About these data: all values are estimated by a machine-learned model of the named method and are neither calculated nor measured. Some random noise has been added.

For the binding energy for neutral defects (isolated defects minus complex) for Te replacing O next to H replacing O (Te_{O}–H_{O}) in ZrHfO4 (No. 7, chemically ordered alloy), the ML-predicted DFT-HSE06 value is 0.5 eV.
The ML-predicted DFT-HSE06 Eb (positive means attraction) for neutral pair from neutral constituents for the zinc-tantalum pair (Zn_{i}–Ta_{i}) in rutile TiO2 is -0.6 eV.
In this work, the interfacial work of separation for Os(0001)/Pd2Si(11-21) with 3.8 O atoms per square nanometre between film and substrate (remark: not checked against measurements) at the ML-predicted DFT-r2SCAN level is 2.5 J/m^2.
In this work, the binding energy (positive if they attract) (between neutral defects) for Nb on Si's site next to interstitial B in diamond cubic Si (Fd-3m) at the ML-predicted DFT-HSE06 level is about 2.0 eV.
Using ML-predicted DFT-HSE06, we find that the E<sub>bind</sub> (positive means attraction) for neutral defects for La<sub>Si</sub>-Mn<sub>i</sub> in diamond cubic Si (Fd-3m, No. 227) is 2.4 eV.
In the ML-predicted DFT-r2SCAN description of an interstitial Hf atom located at the SiGe(001)/W (bcc) boundary (remark: an idealized interface), the interfacial segregation energy is -3.1 eV.
Based on ML-predicted DFT-r2SCAN, the interfacial segregation energy (energy at the preferred interface site, taking the semiconductor interior as zero) for one B atom in place of a host Si atom at the boundary between SiGe(001) and a film of IrSi (remark: an idealized interface) is estimated at about -0.2 eV.
Note on Li_Ge-Pd_i in zinc-blende Si0.5Ge0.5 (compositionally ordered alloy): pair binding energy (positive = bound) for neutral defects with ML-predicted DFT-HSE06 is 3.67 eV.
